Estimated by a model fitted to DFT

At the estimated HSE06 hybrid DFT level, Li on Ga's site next to interstitial Na in beta-Ga2O3 (C2/m) shows an association energy (Fermi level at the host's own trapped hole's level, positive if bound) of 0.28 eV.
According to surrogate HSE06 hybrid DFT, a N self-interstitial paired with an interstitial F atom in hexagonal GaN has an association energy (F_i^{×} + N_i^{•} ⇌ (F_i-N_i)^{•}, positive if bound) of 1.53 eV.
According to estimated HSE06 hybrid DFT, a Lu-on-In substitution paired with a Be-on-In substitution in bixbyite In2O3 has an association energy (Fermi energy at mid-gap, positive if bound) of 0.14 eV.
At the ML-predicted HSE06 hybrid DFT level, a Na-on-Ti substitution paired with a N-on-O substitution in anatase (TiO2) shows an association energy (Fermi energy at the conduction band edge, positive if bound) of -0.57 eV.
According to ML-estimated HSE06 hybrid DFT, a Re-on-Si substitution paired with a B-on-Si substitution in beta-Si3N4 (P63/m) has an association energy (B_Si′ + Re_Si′′ ⇌ (B_Si-Re_Si)′′′, positive if bound) of -0.72 eV.
According to ML-estimated HSE06 hybrid DFT, an interstitial Cr atom paired with a substitutional Se dopant in diamond cubic Si has an association energy (neutral pair from neutral constituents, positive if bound) of 0.98 eV.
At the ML-HSE06 hybrid DFT level, an interstitial Li atom paired with a N-on-O substitution in hexagonal La2O3 shows an association energy (N_O^{×} + Li_i^{•} ⇌ (N_O-Li_i)^{•}, positive if bound) of 0.02 eV.
According to ML-predicted HSE06 hybrid DFT, an interstitial F atom paired with a Br-on-O substitution in zircon (ZrSiO4) has an association energy (Br_O^{•} + F_i′ ⇌ (Br_O-F_i)^{×}, positive if bound) of 1.02 eV.
At the surrogate HSE06 hybrid DFT level, a Zn-on-Sn substitution paired with a Sr-on-Sn substitution in alpha-SnO (P4/nmm) shows an association energy (neutral pair from neutral constituents, positive if bound) of 0.16 eV.
According to estimated HSE06 hybrid DFT, Al on Hf's site next to Si on O's site in HfO2 (Pca21) has an association energy (Al_Hf′ + Si_O^{×} ⇌ (Al_Hf-Si_O)′, positive if bound) of 1.22 eV.
According to ML-estimated HSE06 hybrid DFT, an interstitial Be atom paired with a Ti-on-Zr substitution in m-ZrO2 has an association energy (Ti_Zr^{×} + Be_i^{••} ⇌ (Ti_Zr-Be_i)^{••}, positive if bound) of 0.41 eV.
According to surrogate HSE06 hybrid DFT, a vacancy of Sc next to interstitial Co in cubic Sc2O3 (Ia-3) has an association energy (Va_Sc^{×} + Co_i^{•••} ⇌ (Va_Sc-Co_i)^{•••}, positive if bound) of 2 eV.